Output of a DFT surrogate for possibly hypothetical materials.

A (010)-oriented surface of monoclinic gallium orthotantalate (#12) was studied in ML-r2SCAN+rVV10, where its surface energy equals 1.18 J/m2.

Within ML-r²SCAN, a (110)-oriented surface of tetragonal V3Cr2Pd (#123) is found to have a surface energy of 2.20 J/m2.

Within ML-r²SCAN, a (112)-oriented surface of tetragonal Na2LuSbO (#123) is found to have a surface energy of 0.75 J/m2.

A (11-1)-oriented surface of monoclinic Ca2YNbO6 (#14) was studied in ML-r²SCAN, where its surface energy equals 1.19 J/m2.